Estimates, from a fitted model

Columns: ML-estimated highest zone-centre phonon frequency [cm⁻¹]; ML-estimated mean atomic volume [Å³]
Hg0.78Cd0.22Se: 185 28.4
Hf2Sm2O7: 768 13.51
TiClS: 421 20.8
CsCaF4: 425 18.33
Pd3EuO4 [Pm-3n]: 591 12.33
CdLiAs: 261 20.2
Sn0.06Ge0.94O: 663 15.84
KVSeF4: 674 17.30